Approximate values: calculated results with some random noise added.

Note on the interface of InAlAs (62.5% In) with indium phosphide on a (001) In0.5625Ga0.4375As substrate: valence band discontinuity ΔE_v (positive if higher in In0.625Al0.375As) with approximate HSE06 + spin-orbit coupling is 0.15 eV.
According to approximate r2SCAN (VASP, relaxed), the E_seg relative to the bulk for the Ga-doped a-Ti0.33(Si,Ge)0.67/Si0.5Ge0.5 contact (sample 4, dopant on Ge site 1 in plane 1, next to 1 Ti, 2 Ge and 2 Si) equals about -0.76 eV.
The table lists the approximate HSE06 + spin-orbit coupling valence band discontinuity ΔE_v (positive if higher in Zn0.5Cd0.5S0.75Se0.25) for the interface of Zn0.5Cd0.5S0.75Se0.25 with Hg0.6875Zn0.1875Mg0.125S on a (001) GaAs substrate as about -0.22 eV.
For reference, the approximate r2SCAN+rVV10 with HSE06 band edges valence band discontinuity ΔE_v (positive if higher in IrF3) for iridium trifluoride (01-12) [R-3c] on rubidium tetrafluoroaluminate (001) [P4/mbm] is -0.70 eV.
For a system consisting of P_i migration in ordered ferroelectric Hf0.5Zr0.5O2 (Pc, #7, charge state +5) (remark: r2SCAN's barrier changed by -0.33 eV from the smaller supercell to the larger, so it may not be converged in the cell's size), the approximate hybrid DFT (HSE06) migration energy along [1 0 0] is 1.6 eV.
Approximate r2SCAN+rVV10 with HSE06 band edges | zirconium nitride (100) [Fm-3m] on Gd3NbO7 (010) [Cmcm] (remark: this method failed a lab check: a barrier's change between two metals on one substrate; 4f levels left out) | p-type SBH | 3.55 eV
Going by approximate hybrid DFT (HSE06), the transition level ε(2+/0) measured from the VBM for a V_As-C_As pair in zincblende aluminum arsenide should be 0.29 eV.
Within the approximate DFT (r2SCAN) approximation, the segregation energy from bulk InP for a substitutional Ge impurity (Al or In site) at the In0.5Al0.5As/InP(001) interface (0.72 x 10^14 cm^-2) takes the value about -0.12 eV.
What does approximate r2SCAN with hybrid band edges give for the conduction band discontinuity ΔE_c (positive if higher in Sr0.8Mg0.2O1) of a Sr0.8Mg0.2O/4H-SiC gate stack (remark: a learned potential made the glass; this method failed a lab check: barrier for electrons)? 0.21 eV.
System: Si_i migration in bulk 2H-tungsten diselenide (P63/mmc, #194, charge state 0); functional: approximate DFT (r2SCAN); upper limit of the migration energy for three-dimensional diffusion: 1.46 eV.
The approximate r2SCAN with HSE06 band edges functional places the p-type SBH for the TiCu/SiGe (001) interface (remark: this method failed its lab check) at 0.75 eV.
With the approximate DFT (r2SCAN) functional, the three-dimensional migration energy for Ru_i migration in tetragonal strontium titanate (I4/mcm, #140, charge state +4, unpaired electrons: 2) (remark: The search reached its limit of time before it had tried every likely hop, so a lower path is likelier than usual; The test that the top is a first-order saddle didn't settle) works out to about 0.14 eV.
For a C_Si center in α-quartz silica (P3221, #154) (remark: some electrons of C_Si(-2) may be the host's own; the host may rearrange around C_Si(-2)), the metastable transition level ε(−/2−) measured from the VBM at the approximate DFT (r2SCAN) level of theory is 6.4 eV.
